crystal; method; remark; result
interface of AgNbO3 with BaSnO3, (001) orientation, at the in-plane lattice constant of YGaO3; an ML model of a dielectric-dependent hybrid+SOC; this method failed a lab check; barrier height for electrons going from AgNbO3 to BaSnO3 0.33 eV
β-Al1.25In0.25Ga0.5O3/β-Al0.75In0.25GaO3 on β-Al1.5Ga0.5O3(−201); an ML model of a dielectric-dependent hybrid+SOC; this method failed a lab check; barrier height for electrons going from β-Al1.25In0.25Ga0.5O3 to β-Al0.75In0.25GaO3 -0.25 eV